Estimated by a model fitted to DFT

Ge on La's site next to interstitial N in hexagonal La2O3 was studied in ML-estimated HSE06, where its binding energy (positive if they attract) (Fermi level at mid-gap) equals 1.04 eV. B_Al bound to a nearest-neighbour Al vacancy in the -3 charge state in AlAs (zinc-blende) was studied in ML-predicted HSE06, where its energy barrier for diffusion (excluding formation) equals 2.25 eV. A nearest-neighbor pair of Sn in place of one C atom and Ge replacing a Si atom in 4H-SiC was studied in ML-HSE06, where its defect-pair binding energy for Ge_Si(0) + Sn_C(0) → Ge_Si–Sn_C(0) equals -0.18 eV. The Li_Al-N_O pair in θ-Al2O3 was studied in ML-estimated HSE06, where its binding energy (positive if they attract) (Li_Al(-1) + N_O(+1) → Li_Al–N_O(0)) equals 2.23 eV. Within estimated HSE06, a nearest-neighbor pair of substitutional Y on the Hf sublattice and Se substituting for O in polar orthorhombic HfO2 in Pca21 is found to have a E_B (neutral) of 1.31 eV. The first-neighbour pair formed by the S-on-O substitution and the Zr vacancy in monoclinic ZrO2 was studied in ML-estimated HSE06, where its binding energy (Fermi level at the conduction band's bottom) equals 1.62 eV. Within ML-estimated HSE06, a N atom occupying an O site next to substitutional O on the Si sublattice in alpha-quartz SiO2 in P3221 (remark: shallow levels aren't counted) is found to have a E(+2/+1) − E_VBM of 0.18 eV. Within estimated HSE06, Li on Ga's site next to a vacancy of Ga in zinc-blende GaAs in F-43m is found to have a binding energy of the complex formed via Li_Ga(0) + v_Ga(0) → Li_Ga–v_Ga(0) of 1.08 eV. The La_In-Na_Ga complex in crystalline InGaZnO4, with Ga and Zn ordered in rows was studied in ML-HSE06, where its binding energy of the neutral pair equals 0.24 eV. A complex of substitutional Mn on the Ge site and a single Ge vacancy at nearest-neighbour separation in diamond-cubic Ge in Fd-3m was studied in ML-HSE06 (remark: shallow levels aren't counted), where its thermodynamic -2/-3 level above the valence band equals 0.66 eV. Within ML-predicted HSE06, the Re interstitial [+4] in TiO2 (rutile) is found to have a rate-limiting migration barrier of 1.96 eV. C substituting for Si paired with Fe at a Si site in c-Si was studied in surrogate HSE06, where its binding energy (Fermi level at the valence band's top) equals 0.29 eV. Within ML-HSE06, Ba on Al's site next to interstitial C in wurtzite AlN (remark: shallow levels aren't counted) is found to have an energy of the -1/-2 transition above the valence band top of 4.34 eV. F migration by the interstitial mechanism in CdTe in F-43m (zinc-blende, charge +1) was studied in surrogate HSE06, where its long-range migration barrier equals 1.33 eV. The N_O substitutional defect directly beside a vacancy on the Hf sublattice in Hf0.5Zr0.5O2 in hafnia's polar orthorhombic form, with Hf and Zr in alternate (001) planes was studied in surrogate HSE06, where its energy gain upon N_O(-1) + v_Hf(-2) → N_O–v_Hf(-3) equals 1.56 eV. The nearest-neighbour pair of one H atom in an interstitial position and an extra Cu atom between lattice sites in cubic BAs in F-43m was studied in ML-estimated HSE06, where its binding energy when E_F lies at the conduction band's bottom equals 1.05 eV.